ML estimates for materials that may not exist

Q: What does ML-r2SCAN give for the Ga2Ir2Gd (001) surface (No. 129)?
A: The E_vac − EF is 3.4 eV.

Q: What does ML-r2SCAN on a learned potential's paths give for Ca vacancy hopping in La4Ca8C15 (No. 55) (path: the easiest)?
A: The migration energy is 0.9 eV.

Q: What does ML-r2SCAN give for PtMg2 (No. 55)?
A: The formation energy is -0.7 eV atom⁻¹.

Task: estimate the ML-r2SCAN result for Au2AgCu2Pd2 (No. 12).
Answer: B0 153 GPa

Q: What does ML-r2SCAN with HSE06 band edges give for Zn_Li in AlLi5O4 (No. 61) (at the allowed chemical potentials that minimize its formation energy) (remark: further charges may be stable)?
A: The formation energy with the Fermi level at midgap is 0.5 eV.

Task: estimate the ML-r2SCAN with HSE06 band edges result for N_Se in beta-LiAsSe2 (at the allowed chemical potentials that minimize its formation energy) (remark: further charges may be stable).
Answer: formation energy with the Fermi level at midgap 2.7 eV

Q: What does ML-HSE06 give for PdNiRbF6 (No. 164)?
A: The estimated band gap is 2.4 eV.

Task: estimate the ML model of the study of a defect (r2SCAN, against HSE06's band edges) result for Cl_S in Sc2S3 (No. 70) (remark: further charges may be stable).
Answer: mid-gap defect formation energy in the most favourable chemical-potential limit -0.5 eV

Task: estimate the ML-RPBE result for the Ga9Ni2K (11-21) surface (No. 191).
Answer: RPBE adsorption energy of N 0.5 eV

Task: estimate the ML-r2SCAN result for MoNb4Ti2Hf (No. 12).
Answer: B0 152 GPa

Task: estimate the ML-PBEsol result for SrZr4In3S8 (C2/m).
Answer: estimated band gap 0.0 eV

Q: What does ML-r2SCAN give for AlPdMn2 (No. 139)?
A: The B0 is 117 GPa.

Task: estimate the ML-r2SCAN result for amorphous SnO2–Ga2O3–ZrO2–ZnO (50.9 mol% SnO2, 15.6 mol% Ga2O3, 16.2 mol% ZrO2, 17.3 mol% ZnO) (remark: a learned potential made the glass).
Answer: static k value 15

Task: estimate the ML model of a dielectric-dependent hybrid with spin–orbit coupling result for the β-(Al0.375Ga0.625)2O3/β-B2Te3 heterojunction on a (−201) β-AlIn0.5Ga0.5O3 substrate (remark: this method failed a lab check).
Answer: valence band step from β-B2Te3 to β-Al0.75Ga1.25O3 -0.8 eV

Q: What does ML-r2SCAN+rVV10 give for amorphous Ge63Si22Zr15 oxide (remark: a learned potential made the glass)?
A: The density is 3.6 g/cm^3.

Q: What does ML-r2SCAN give for Sc3Ga4Ge2 (C2/m)?
A: The plasma energy is 3.7 eV.